Every entry in this file is a machine-learned estimate of what the listed functional would return, not a calculated or measured result. Some random noise has been added.

As for a Fe<sub>i</sub>-Bi<sub>Ge</sub> pair in zinc-blende Si<sub>0.5</sub>Ge<sub>0.5</sub> (chemically ordered alloy), the complex binding energy (neutral pair from neutral constituents, positive = bound) with ML-estimated HSE06 comes out at about 0.2 eV.
We consider the Cr_Ge-Cu_Ge complex in diamond-cubic Ge, for which the ML-estimated HSE06 binding energy (positive if they attract) (between neutral defects) is 0.26 eV.
Property: capture energy (drop in energy on adding one neutral interstitial to the neutral cluster); system: an extra Ag atom between lattice sites added to a monovacancy with four Ge substituted in its first shell in Si; ML-estimated HSE06 value: about 4.3 eV.
Next is the sodium-chromium pair (Na(i)–Cr(i)) in zinc-blende SiGe (an ordered alloy), where ML-estimated HSE06 puts the complex binding energy (positive = bound) for neutral pair from neutral constituents at about 0.8 eV.
